A fitted model's guesses for materials that may not exist:

[ML-GW (G0W0 from HSE06)] Sr2Si [R32]: predicted band gap = 0.87 eV
[ML-DFT-HSE06] Ba4As2Te [I41/amd]: predicted band gap = 1.37 eV
[ML-DFT-HSE06] YGeO3 [P-31m]: predicted band gap = 4.58 eV
[ML-DFT-HSE06] SrCsSbCl6 [P312]: predicted band gap = 4.41 eV
[ML-DFT-HSE06] Ti2YBiBa2O9 [Cmmm]: predicted band gap = 3.37 eV
[ML-DFT-HSE06] Hf2MgO5 [P42/nbc]: predicted band gap = 5.49 eV
[ML-DFT-HSE06] Rb2HgSCl2 [Cmc21]: predicted band gap = 3.60 eV
[ML-GW (G0W0 from r2SCAN)] SrCa3Ag3SnPF16 [P41]: predicted band gap = 3.92 eV
[ML-DFT-HSE06] W4NdPr2LaN12 [P23] (remark: 4f levels left out): predicted band gap = 2.70 eV
[ML-DFT-HSE06] BiRb6Sb [P-6m2]: predicted band gap = 0.33 eV
[ML-DFT-HSE06] Na2Mn2P3O12 [Pbcn]: predicted band gap = 1.48 eV
[ML-DFT-HSE06] orthorhombic dicalcium germanide: predicted band gap = 0.74 eV
[ML-DFT-HSE06] PdCs2I3Br [Amm2]: predicted band gap = 2.13 eV
[ML-DFT-HSE06] NaIrRuO6 [Pm]: predicted band gap = 0.44 eV
[ML-DFT-HSE06] ThNiCsTe3 [Cmcm]: predicted band gap = 1.39 eV
[ML-DFT-HSE06] Ga2Ge2O7 [P2/m]: predicted band gap = 4.22 eV
[ML-DFT-HSE06] VMnCl6 [C2]: predicted band gap = 1.65 eV
[ML-DFT-HSE06] Mo5Bi14O36 [Ccc2]: predicted band gap = 3.47 eV
[ML-DFT-HSE06] ThBrCl [P3m1]: predicted band gap = 0.00 eV
[ML-DFT-HSE06] Mo2WScNaO8 [Cmc21]: predicted band gap = 2.50 eV
[ML-DFT-HSE06] C6H6MnN4S2 [P21/c]: predicted band gap = 3.93 eV
[ML-DFT-HSE06] In12Te7Se5S10 [P2/m]: predicted band gap = 1.21 eV
[ML-DFT-HSE06] IrBiPb2O6 [C2/m]: predicted band gap = 0.34 eV
[ML-DFT-HSE06] Al8O5(BO4)(BO3)3 [C2/m]: predicted band gap = 6.70 eV
[ML-DFT-HSE06] Co2YO5 [Pbam]: predicted band gap = 2.47 eV
[ML-DFT-HSE06] Sr6Ca3Hf3O23 [Cmmm]: predicted band gap = 4.77 eV
[ML-DFT-HSE06] Ba3Cu6S7O24 [Pna21]: predicted band gap = 3.29 eV
[ML-DFT-HSE06] HfSc2O4S [R-3m]: predicted band gap = 3.51 eV
[ML-DFT-HSE06] NbTa3Ca3N8 [R-3m]: predicted band gap = 0.00 eV
[ML-GW (G0W0 from r2SCAN)] Ho3YO6 [C2/m] (remark: 4f levels left out): predicted band gap = 6.19 eV
[ML-G0W0 with spin-orbit coupling] Zr3CO8 [Pca21]: predicted band gap = 5.65 eV
[ML-HSE06+D3] Co9O9HF [C2]: predicted band gap = 2.89 eV